Surrogate-model predictions for real and hypothetical materials.

formula & space group & system & method & ionization energy [eV] \\
\hline
orthorhombic Cs$_4$TlInSb$_4$ & Pnma, #62 & (011) surface plane, from the bulk band edges & ML-HSE & 3.03 \\
monoclinic TlTi$_6$V$_3$S$_{18}$ & C2/m, #12 & (20$\bar{3}$) surface plane, from the bulk band edges & ML-r²SCAN & 5.70 \\
monoclinic Cs$_{18}$Mn$_3$Te$_8$S$_4$ & P2/m, #10 & (001) surface plane, from the bulk band edges & ML-r²SCAN+rVV10 & 2.32 \\
Ba2Pd(AsO4)2 & C2/m & (11-1) surface, from the bulk band edges & ML-HSE & 6.15 \\
monoclinic Fe$_3$GeO$_6$ & Cm, #8 & (010) surface plane, from the bulk band edges & ML-r²SCAN+U+rVV10 & 5.50 \\
CaV3O8 & C2/m & (001) surface, from the bulk band edges & ML-HSE & 6.24 \\
cubic Cs$_3$PS$_3$ & P2$_1$3, #198 & (210) surface plane, from the bulk band edges & ML-HSE & 4.16 \\
Ba2BiAlTe5 & Cmc21 & (100) surface, from the bulk band edges & ML-HSE & 4.90 \\